A fitted model's guesses for possibly hypothetical materials.

Task: estimate the ML-r²SCAN result for CaMgZn4 [Pmmm].
Answer: states at Fermi level 0.383 per eV per atom

Task: estimate the ML-r2SCAN+U result for AsBr2NiO8 [P2_1/m].
Answer: distance to the next valence band of its spin 0.035 eV

Task: estimate the ML-HSE result for PdGa2I8 [C2/m].
Answer: estimated band gap with spin-orbit coupling 1.84 eV

Q: What does ML-r²SCAN give for PbGeTeO6 [P312]?
A: The density is 6.79 g/cm³.

Task: estimate the ML-r²SCAN result for Nb2Cu2PtSi [P4mm].
Answer: wavelength (dip in reflectance) 497 nm

Task: estimate the ML-r2SCAN+U result for MnNiO3 [R-3].
Answer: distance to the next conduction band of its spin 0.06 eV

Q: What does ML-r²SCAN give for GaLa14Ni [Amm2]?
A: The absorption of a small sphere in water (700 to 1350 nm) is 3.27 μm²/μm³.

Q: What does ML-r²SCAN give for FeBeB2 [Amm2]?
A: The resistivity times mean free path along best axis is 15.2 ×10⁻¹⁶ Ω m².